Estimated by a model fitted to DFT

Formula & Symmetry & System & Theory & Remark & Result \\
\hline
ceria (CeO$_2$) & - & complex of a Mn dopant on a Ce site and a Mn dopant on a Ce site & ML-predicted DFT-HSE06 & shallow levels aren't counted & transition level above valence band (+3/+2) 0.65 eV \\
zinc-blende Si$_{0.5}$Ge$_{0.5}$ & - & complex of a P dopant on a Ge site and the Fe interstitial, ordered alloy phase & surrogate DFT-HSE06 & shallow levels aren't counted & transition level above valence band (+2/+1) 0.13 eV \\
monoclinic HfO2 & P21/c & P on O's site next to W on Hf's site & surrogate DFT-HSE06 & shallow levels aren't counted & transition level above valence band (-1/-2) 5.03 eV \\
diamond (C) & - & complex of Au on a lattice site and the Li interstitial & ML-estimated DFT-HSE06 & shallow levels aren't counted & transition level above valence band (0/-1) 2.6 eV \\